{"formula": "SrIrNi8B2", "sg": "No. 191", "xc": "ML-DFT-r2SCAN", "universal elastic anisotropy index": 0.112}
{"formula": "ordered TiIn0.5Ga0.5", "sg": "No. 123", "xc": "ML-DFT-r2SCAN", "ε″ (interband, 0.75 eV)": 25.9}